Formula & Functional & Remark & Electron barrier [eV] \\
\hline
ZrC (100)/ML ZrSe3 contact & ML-r²SCAN+rVV10 with HSE06 band edges & this method failed a lab check & 0.4 \\
As (01-12)/ML MoSi2N4 contact & ML-r²SCAN+rVV10 with HSE06 band edges & this method failed a lab check & 0.8 \\
As (0001)/ML BiOBr contact & ML-r²SCAN+rVV10 with HSE06 band edges & this method failed a lab check & -0.1 \\
Zn (10-10)/ML MoS2 contact & ML-r²SCAN+rVV10 with HSE06 band edges & this method failed a lab check & 0.5 \\
Re (10-10)/ML WSe2 contact & ML-r²SCAN+rVV10 with HSE06 band edges & this method failed a lab check & 0.7 \\
TaN (100)/ML SnO contact & ML-r²SCAN+rVV10 with HSE06 band edges & this method failed a lab check & 1.5 \\
Au (110)/ML PtSe2 contact & ML-r²SCAN+rVV10 with HSE06 band edges & this method failed a lab check & 0.8 \\
monolayer WSSe (S side down) on Mg(0001) & ML-r²SCAN+rVV10 with HSE06 band edges & this method failed a lab check & 0.3 \\
AuIn2 (111)/ML PtS2 contact & ML-r²SCAN+rVV10 with HSE06 band edges & this method failed a lab check & 0.8 \\
Pb (111)/ML α-In2Se3 (tetrahedral In down) contact & ML-r²SCAN+rVV10 with HSE06 band edges & this method failed a lab check & 0.1 \\
monolayer PtTe2 on Mg(10-10) & ML-r²SCAN+rVV10 with HSE06 band edges & this method failed a lab check & 0.8 \\
monolayer phosphorene on Ir(110) & ML-r²SCAN+rVV10 with HSE06 band edges & this method failed a lab check & 0.5 \\
Sb (0001)/ML PdS2 contact & ML-r²SCAN+rVV10 with HSE06 band edges & this method failed a lab check & 0.5 \\
Ru (10-11)/ML TiS3 contact & ML-r²SCAN+rVV10 with HSE06 band edges & this method failed a lab check & 0.0 \\
TiN (110)/ML MoS2 contact & ML-r²SCAN+rVV10 with HSE06 band edges & this method failed a lab check & 0.3 \\
monolayer GaS on Ta(100) & ML-r²SCAN+rVV10 with HSE06 band edges & this method failed a lab check & 1.8 \\
monolayer PtS2 on WSi2(110) & ML-r²SCAN+rVV10 with HSE06 band edges & this method failed a lab check & 1.1 \\
TiC (100)/ML GaSe contact & ML-r²SCAN+rVV10 with HSE06 band edges & this method failed a lab check & 1.0 \\
TaSe2/ML GaS contact & ML-r²SCAN+rVV10 with HSE06 band edges & this method failed a lab check & 1.9 \\
HfSiS/ML ZrS2 contact & ML-r²SCAN+rVV10 with HSE06 band edges & this method failed a lab check & 0.3 \\
monolayer SnSe on Co(0001) & ML-r²SCAN+rVV10 with HSE06 band edges & this method failed a lab check & 0.7 \\
NbSe2/ML PtS2 contact & ML-r²SCAN+rVV10 with HSE06 band edges & this method failed a lab check & 1.4 \\
NiSi2 (110)/ML WSi2N4 contact & ML-r²SCAN+rVV10 with HSE06 band edges & this method failed a lab check & 1.6 \\
monolayer GeS on Rh(110) & ML-r²SCAN+rVV10 with HSE06 band edges & this method failed a lab check & 1.0 \\